# Approximate values from a learned model for materials that may not exist

ML-r2SCAN run on Bi2SnO4 (I4/mmm) finished: estimated VBM–CBM gap = 0.0 eV
ML-r2SCAN run on Cu1 Mg1 (#227) finished: plasma energy ħω_p (r2SCAN) = 7.5 eV
ML-r2SCAN+rVV10 run on As1 Ca1 K1 S4 (#11) finished: effective mass of electrons = 0.9 mₑ
ML-r2SCAN run on Dy1 Ge1 N2 O2 Sm1 (#164), at T = 300 K finished: isotopically pure lattice thermal conductivity = 12 W/m·K
ML-r2SCAN+rVV10 run on CaMnO3 (001) [Pnma]/HgCdO2 (100) [C2/m] stack (remark: this method failed a lab check) finished: interfacial work of separation = 1.1 J/m²
ML-r2SCAN run on Cr1 F1 Ga1 O4 (#12), (001) surface finished: surface formation energy = 0.3 J/m²
ML-r2SCAN run on Re (Pm-3n), dilute Cu solute finished: solution energy relative to the elemental solute = 0.7 eV
ML-r2SCAN run on melt-quenched amorphous 60Ta2O5·33.3SiO2·6.7Al2O3 (remark: a learned potential made the glass) finished: total dielectric constant (electronic + ionic) = 13
ML-r2SCAN run on Mn4AlC3 (P63/mmc), (0001) surface finished: surface formation energy = 2.0 J/m²
ML-r2SCAN+rVV10 with HSE06 band edges run on Li3NbO4 (100) [I-43m] grown on InGaSb2 (100) [P-4m2] [zincblende (110)] finished: band offset VBM(film) − VBM(substrate) = -3.5 eV
ML-r2SCAN with hybrid band edges run on a-Lu0.9Sn0.1O1.13N0.28 deposited on GaN (remark: a learned potential made the glass; this method failed a lab check) finished: band offset CBM(insulator) − CBM(semiconductor) = 0.6 eV
ML-r2SCAN run on Ge2 Hf1 Pt7 (#139) finished: compression modulus = 216 GPa
ML-r2SCAN run on amorphous Ni81Y15Hf4 (remark: a learned potential made the glass; the modulus is about 15% above a fully relaxed glass's) finished: elastic modulus (E) = 101 GPa
ML-r2SCAN+rVV10 run on YPd3 (111) [Pm-3m]/SrTe (100) [Fm-3m] stack (remark: this method failed a lab check) finished: interfacial work of separation = 1.2 J/m²
ML-r2SCAN with HSE06 band edges run on Ti5Sn3 on AlGaN2(0001) (remark: this method failed a lab check) finished: electron barrier height = 0.9 eV
ML-r2SCAN+rVV10 run on melt-quenched amorphous Zr23Si77 (2.482 g/cm3) (remark: a learned potential made the glass) finished: formation energy = 0.0 eV/atom
ML-r2SCAN run on Gd3Si5 on CdZnTe2(110) finished: specific interface energy γi = 0.0 J/m²
ML-r2SCAN with HSE06 band edges run on BaGe/InAlAs2 (001) interface (remark: this method failed a lab check) finished: electron barrier height = 0.3 eV
ML-r2SCAN run on O12 Os2 Y5 (#12) finished: effective mass of electrons = 9 mₑ
ML-r2SCAN with HSE06 band edges run on Ti5Te4/Si (100) interface (remark: this method failed a lab check) finished: electron barrier height = 0.4 eV
ML-HSE06 run on F6 Fe1 In1 Na1 (#102) finished: electronic dielectric constant = 2.1
ML-r2SCAN+rVV10 with HSE06 band edges run on monolayer WSe2 on Ti3C2Cl2 (remark: this method failed a lab check) finished: electron barrier height = 1.1 eV
an ML model of a dielectric-dependent hybrid + spin-orbit coupling run on KTaO3/NaSbO3 interface on Ba0.5Pb0.5TiO3(001) (remark: this method failed a lab check) finished: band offset CBM(second layer) − CBM(first layer) = -1.3 eV
ML-r2SCAN run on O2 Re1 Sc1 (#59), neutral oxygen vacancy (VO), O-rich finished: energy of formation = 5.4 eV
ML-r2SCAN run on Cu1 Pd2 Se2 (#72) finished: estimated VBM–CBM gap = 0.0 eV
ML-r2SCAN+rVV10 run on Li1 N2 O1 Sc1 Zr1 (#44) finished: hole effective mass mp* = 0.7 mₑ
ML-HSE06 run on SiGeSe4 (P3), As on Si's site (remark: further charges may be stable) finished: (+/0) CTL above the VBM = 1.2 eV
ML-r2SCAN+rVV10 run on film of TiN (001) on SrO (001) (rock salt structure) (remark: this method failed a lab check) finished: interfacial work of separation = 0.7 J/m²
ML-r2SCAN+rVV10 with HSE06 band edges run on W (110) [Im-3m] on Sr3GaN3 (0001) [P63/m] (remark: this method failed a lab check) finished: electron barrier height = -0.6 eV
ML-r2SCAN+rVV10 with HSE06 band edges run on ML MoS2 in contact with W (110) (remark: this method failed a lab check) finished: electron barrier height = 0.8 eV
ML-r2SCAN+rVV10 run on Al2TiS5 (P-1), (010) surface finished: surface formation energy = 0.4 J/m²
ML-HSE06 + spin-orbit coupling run on In0.3125Al0.6875As/Hg0.1875Zn0.8125Se0.875Te0.125 on InP(001) (remark: this method failed a lab check) finished: band offset CBM(second layer) − CBM(first layer) = -0.6 eV